CoGa3 [P42/mnm, #136]; ML-r²SCAN; electron-phonon resistivity at 300 K: 71 μΩ cm
Ti2SnC [P63/mmc, #194]; ML-r²SCAN; electron-phonon resistivity at 300 K: 14.4 μΩ cm
MoPd3 [P63/mmc]; ML-r²SCAN; electron-phonon resistivity at 300 K: 34.6 μΩ cm
LuAl2 [P63/mmc]; ML-r²SCAN; electron-phonon resistivity at 300 K: 27.9 μΩ cm